## ZrNi2Ga on AlGaN2(10-10)
ML-r²SCAN with HSE06 band edges results
remark: this method failed a lab check
hole barrier: 2.50 eV

## Au₃Mn₆Pt₂ in #191
ML-r²SCAN results
daylight through a 10 nm film: 22.4 %

## Sc4V3AsHC7 in Pmc21
ML-r²SCAN results
elastic constant (C13): 87 GPa

## C₁₂H₁₂BiCl₃Se₂ in #2
ML-r²SCAN shifted to the HSE06 gap+SOC results
Abbe number: 9.1

## TaAl3 in I4/mmm
ML-r²SCAN results
mean phonon frequency: 256 cm-1

## Ca₄CdSe₅ in #79
ML-r²SCAN+rVV10 and r²SCAN results
hole polaron binding: 59 meV

## InLa₃MnS₇ in #173
ML-r²SCAN results
vibrational free energy (50 K): 32.1 meV/atom

## O₁₂Rb₂Te₃V in #166
ML-r²SCAN shifted to the HSE06 gap results
onset of direct absorption at 10 per μm: 3.81 eV

## CsH₄N₂O₂V in #96
ML-r²SCAN shifted to the HSE06 gap results
efficiency of an ideal solar cell 0.5 μm thick by direct absorption: 0.0 %

## Ca₃FeGeN₄ in #33
ML-r²SCAN shifted to the HSE06 gap results
efficiency of an ideal solar cell 0.5 μm thick by direct absorption: 13.7 %

## InGaSnTeS4 in P-1
ML-r²SCAN+rVV10 results
estimated gap slope with log volume: 0.83 eV

## Ca₃EuO₁₆Sn₁₂ in #174
ML-r²SCAN results
density: 5.73 g/cm³

## Ti2CrH2 in I4/mmm
ML-r²SCAN results
states at the Fermi level: 0.504 per eV per atom

## As₈Cd₃CuHf₄ in #129
ML-r²SCAN results
reflectance (550 nm): 48.9 %

## film of AlInN₂ (010) [wurtzite (10-10)] on ZnO (0001)B, lattice match 4
ML-r²SCAN+rVV10 with HSE06 band edges results
conduction offset (film less substrate): 0.78 eV

## Ta2SiSn in P4/mmm
ML-r²SCAN results
absorption of a small sphere in water (700 to 1350 nm): 5.18 μm²/μm³

## Sr3CaEr2Ni3Pd3 in C2/m
ML-r²SCAN+rVV10 results
rms Fermi velocity: 3.49 ×10⁵ m/s

## AlO₈Pt₂V in #71, 300 K
ML-r²SCAN results
frequency below which heat is carried (90%): 212 cm-1

## As₃BiSe₉Te₉Zn₁₂ in #11
ML-r²SCAN+SOC results
conduction spin splitting coefficient α: 0.0001 eV Å

## Ag₄BaO₂₄Sc₃Ta₂V₆ in #5
ML-r²SCAN results
lead of parallel spins over the best other order: 1 meV per magnetic atom

## BaIrPt₆ in #123
ML-r²SCAN results
interband ε2 (1.5 eV): 33.1

## AsF₈FrNa in #71
ML-r²SCAN results
transverse sound speed: 1.40 km/s

## AsO₃Tl in #163
ML-r²SCAN+SOC results
valence spin splitting coefficient α: 0.0000 eV Å

## Ti10ZnNi2Ir3C in Pmm2
ML-r²SCAN results
formation energy with spin-orbit coupling: -0.61 eV/atom